Machine-learning estimates, not calculations

[surrogate HSE06] monoclinic HfO2 [P21/c], nearest-neighbor pair of a cobalt interstitial and an extra, interstitial beryllium atom (remark: shallow levels aren't counted): transition level above valence band (+4/+3) = 2.19 eV